Estimates for ideal, clean interfaces

ML-r2SCAN+rVV10 run on Pm-3m VIr3(100) on Fm-3m CoSi2(110) finished: work of separation W_sep = 5.18 J/m2
ML-r2SCAN+rVV10 run on film of R-3m PtTe(0001) on Fm-3m Co(111) finished: work of separation W_sep = 1.96 J/m2
ML-r2SCAN+rVV10 run on Fd-3m LuRh2(100) on Pm-3m ErMg(110) finished: work of separation W_sep = 3.43 J/m2
ML-r2SCAN+rVV10 run on film of Cmc21 BaZnF4(010) on I4/mcm TlInTe2(110) finished: work of separation W_sep = 0.39 J/m2
ML-r2SCAN+rVV10 run on film of Pm-3m VRh3(110) on Pbcn CaNb2O6(010) (remark: this method failed a lab check: work of separation) finished: work of separation W_sep = 1.99 J/m2
ML-r2SCAN+rVV10 run on film of I4/mcm CuAl2(101) on Im-3m Na(110) finished: work of separation W_sep = 1.2 J/m2
ML-r2SCAN+rVV10 run on Ti5Si3(10−10) with a Sn(100) overlayer (remark: this method has passed no lab check, and failed one on pairs that react) finished: work of separation W_sep = 1.97 J/m2
ML-r2SCAN+rVV10 run on film of Im-3m Na(111) on Im-3m Li(111) finished: work of separation W_sep = 0.68 J/m2
ML-r2SCAN+rVV10 run on film of P21/c MoO2(100) on F-43m ScNiBi(110) (remark: this method failed a lab check: work of separation) finished: work of separation W_sep = 1.6 J/m2
ML-r2SCAN+rVV10 run on I4/mcm Ir3Si(101) on I-42d CuAlS2(103) (remark: this method failed a lab check: work of separation) finished: work of separation W_sep = 2.1 J/m2
ML-r2SCAN+rVV10 run on film of Pm-3n Nb3Au(110) on I4/mmm SrGa4(101) finished: work of separation W_sep = 3.31 J/m2
ML-r2SCAN+rVV10 run on film of Fdd2 PdF4(010) on P-3m1 Hf2N2S(01-11) finished: work of separation W_sep = 2.08 J/m2
ML-r2SCAN+rVV10 run on film of R-3m PdCoO2(01-12) on F-43m LiAlGe(110) (remark: this method failed a lab check: work of separation) finished: work of separation W_sep = 2.11 J/m2
ML-r2SCAN+rVV10 run on I4/mmm In(110) on Immm Na2PtO2(001) (remark: this method failed a lab check: work of separation) finished: work of separation W_sep = 0.55 J/m2
ML-r2SCAN+rVV10 run on film of P63/mmc Ru2B3(10-12) on P63/mmc Sr(10-10) finished: work of separation W_sep = 2.69 J/m2
ML-r2SCAN+rVV10 run on film of Fm-3m Al(100) on R-3m MgCN2(01-12) (remark: this method failed a lab check: work of separation) finished: work of separation W_sep = 0.39 J/m2